Machine-learning estimates, not calculations

BaNiO3(10-10) on a MoSe2(0001) substrate
functional: ML-estimated r2SCAN+rVV10
work of separation (WoS): 0.3 J/m²

Hf(0001)/Sc-terminated ScB2(0001) (aluminium diboride type) stack
functional: ML-estimated r2SCAN+rVV10
remark: this method has passed no lab check, and failed one on pairs that react
interfacial cleavage energy: 3.2 J/m²